Neural-network predictions for materials that may not exist (not simulated directly):

[ML-r2SCAN with HSE06 band edges] Mg3In2Si3O12 (Ia-3d), Si vacancy, in the growth that favours it most (remark: further charges may be stable): E_form (E_F at midgap) = 5.98 eV
[ML-r2SCAN+rVV10 with HSE06 band edges] nickel zinc sulfide (NiZnS2) (#122), lithium replacing zinc, in the growth that favours it most (remark: further charges may be stable): E_form (E_F at midgap) = 0.12 eV
[ML-r2SCAN with HSE06 band edges] K2Li2SiMoPdO8 (#11), silicon-on-lithium antisite defect, in the growth that favours it most (remark: further charges may be stable): E_form (E_F at midgap) = 4.02 eV
[ML-r2SCAN with HSE06 band edges] bismuth gallium vanadium oxide (BiGaV2O8) (#164), gallium-on-vanadium antisite defect, in the growth that favours it most (remark: further charges may be stable): E_form (E_F at midgap) = 2.16 eV
[an ML model of the study of a defect (r2SCAN, against HSE06's band edges)] scandium pyrosilicate (Sc2Si2O7) (#227), hydrogen interstitial (remark: further charges may be stable): defect formation energy E_f (E_F at midgap, most favorable chemical potentials) = 1.81 eV
[ML-r2SCAN with HSE06 band edges] Be2Si2AsP3 (#5), oxygen replacing arsenic, in the growth that favours it most (remark: further charges may be stable): E_form (E_F at midgap) = 3.00 eV
[an ML model of the study of a defect (r2SCAN+rVV10, against HSE06's band edges)] Ag2GeTe2S (Cmc21), interstitial Li (remark: further charges may be stable): defect formation energy E_f (E_F at midgap, most favorable chemical potentials) = 0.78 eV
[ML-r2SCAN+rVV10 with HSE06 band edges] potassium titanium selenide (K2TiSe3) (#36), vacancy on the selenium sublattice, in the growth that favours it most (remark: further charges may be stable): E_form (E_F at midgap) = 0.98 eV
[ML-r2SCAN with HSE06 band edges] Cu2ScGaO4 (P-3m1), interstitial H, in the growth that favours it most (remark: further charges may be stable): E_form (E_F at midgap) = 1.62 eV
[an ML model of the study of a defect (r2SCAN, against HSE06's band edges)] yttrium(III) fluoride (YF3) (#62), oxygen replacing fluorine (remark: further charges may be stable): defect formation energy E_f (E_F at midgap, most favorable chemical potentials) = 0.79 eV
[ML-r2SCAN+rVV10 with HSE06 band edges] Al2SiTe (#122), nitrogen interstitial, in the growth that favours it most (remark: further charges may be stable): E_form (E_F at midgap) = 3.44 eV
[ML-r2SCAN with HSE06 band edges] Lu6Mg7Se14S2 (#227), iron replacing magnesium, in the growth that favours it most (remark: further charges may be stable): E_form (E_F at midgap) = 0.53 eV
[an ML model of the study of a defect (r2SCAN+rVV10, against HSE06's band edges)] GaTe (C2/m), interstitial H (remark: further charges may be stable): defect formation energy E_f (E_F at midgap, most favorable chemical potentials) = 1.64 eV
[ML-r2SCAN with HSE06 band edges] mercury rhodium selenide (HgRh2Se4) (#227), bismuth replacing selenium, in the growth that favours it most (remark: further charges may be stable): E_form (E_F at midgap) = 1.64 eV
[ML-r2SCAN with HSE06 band edges] Mg2Zn3SeS4 (#119), vacancy on the selenium sublattice, in the growth that favours it most (remark: further charges may be stable): E_form (E_F at midgap) = 2.08 eV
[ML-r2SCAN+rVV10 with HSE06 band edges] Mg2SiSe4 (#82), magnesium self-interstitial, in the growth that favours it most (remark: further charges may be stable): E_form (E_F at midgap) = 2.07 eV
[ML-r2SCAN with HSE06 band edges] Mg-Ti-Ni-Bi compound MgTiNi2Bi2 (#160), niobium replacing magnesium, in the growth that favours it most (remark: further charges may be stable): E_form (E_F at midgap) = 0.91 eV
[ML-r2SCAN with HSE06 band edges] zinc tin diphosphide (ZnSnP2) (#122), carbon replacing phosphorus, in the growth that favours it most (remark: further charges may be stable): E_form (E_F at midgap) = 2.25 eV
[an ML model of the study of a defect (r2SCAN+rVV10, against HSE06's band edges)] Ag2BeSnSe2S2 (#5), cobalt replacing tin (remark: further charges may be stable): defect formation energy E_f (E_F at midgap, most favorable chemical potentials) = 1.24 eV
[ML-r2SCAN with HSE06 band edges] mercury scandium sulfide (HgSc2S4) (#66), scandium self-interstitial, in the growth that favours it most (remark: further charges may be stable): E_form (E_F at midgap) = 1.05 eV
[ML-r2SCAN with HSE06 band edges] Si (P63/mmc), interstitial Sc, in the growth that favours it most (remark: further charges may be stable): E_form (E_F at midgap) = 3.03 eV
[ML-r2SCAN with HSE06 band edges] potassium rhodium oxide (KRhO2) (#166), vacancy on the oxygen sublattice, in the growth that favours it most (remark: further charges may be stable): E_form (E_F at midgap) = 1.88 eV
[ML-r2SCAN with HSE06 band edges] cesium magnesium silicide (Cs2MgSi) (#215), cesium-on-magnesium antisite defect, in the growth that favours it most (remark: further charges may be stable): E_form (E_F at midgap) = 1.28 eV
[an ML model of the study of a defect (r2SCAN, against HSE06's band edges)] ordered Sc0.125Ga0.875N (#8), hydrogen interstitial (remark: further charges may be stable): defect formation energy E_f (E_F at midgap, most favorable chemical potentials) = 1.11 eV
[ML-r2SCAN with HSE06 band edges] GeSi2O6 (C2), interstitial Ge, in the growth that favours it most (remark: further charges may be stable): E_form (E_F at midgap) = 3.03 eV
[ML-r2SCAN+rVV10 with HSE06 band edges] ordered Sn0.125Ge0.875Te (#160), antimony replacing tellurium, in the growth that favours it most (remark: further charges may be stable): E_form (E_F at midgap) = 0.21 eV
[ML-r2SCAN with HSE06 band edges] strontium zinc oxide (SrZn2O3) (#71), copper replacing zinc, in the growth that favours it most (remark: further charges may be stable): E_form (E_F at midgap) = 0.21 eV
[ML-r2SCAN+rVV10 with HSE06 band edges] tetrapotassium decachloro-μ-oxodiruthenate (K4Ru2OCl10) (#139), gallium interstitial, in the growth that favours it most (remark: further charges may be stable): E_form (E_F at midgap) = 2.00 eV
[ML-r2SCAN with HSE06 band edges] barium niobium oxide (Ba4Nb2O9) (#176), lanthanum replacing barium, in the growth that favours it most (remark: further charges may be stable): E_form (E_F at midgap) = -1.21 eV
[ML-r2SCAN+rVV10 with HSE06 band edges] strontium selenide (SrSe2) (#205), arsenic replacing selenium, in the growth that favours it most (remark: further charges may be stable): E_form (E_F at midgap) = 1.88 eV
[ML-r2SCAN with HSE06 band edges] BaTi4O9 (Pmmn), interstitial Ti, in the growth that favours it most (remark: further charges may be stable): E_form (E_F at midgap) = -2.72 eV
[ML-r2SCAN with HSE06 band edges] YGG (YGG), samarium replacing yttrium, in the growth that favours it most (remark: further charges may be stable): E_form (E_F at midgap) = 0.07 eV